Calculated results with some random noise added

According to approximate HSE06, interstitial N diffusion in SiC in P63mc (4H, charge 0, unpaired electrons: 1) has a migration barrier (within the (0 0 1) plane) of 2.62 eV.